Surrogate-model predictions

## alpha-Al2O3 in R-3c, W–N defect pair (W_Al–N_O)
estimated hybrid DFT (HSE06) results
remark: shallow levels aren't counted
(1−/2−) CTL below the CBM: 0.91 eV

## rutile SnO2 in P42/mnm, Si on Sn's site next to interstitial vanadium (V, which isn't a vacancy)
ML-predicted hybrid DFT (HSE06) results
remark: shallow levels aren't counted
(3+/2+) CTL below the CBM: 0.7 eV

## C in Fd-3m, Ge on C's site next to In on C's site
ML-predicted hybrid DFT (HSE06) results
remark: shallow levels aren't counted
(0/1−) CTL below the CBM: 2.19 eV

## diamond cubic Si, Ni–Li defect pair (Ni_i–Li_Si)
ML-estimated hybrid DFT (HSE06) results
remark: shallow levels aren't counted
(0/1−) CTL below the CBM: 0.61 eV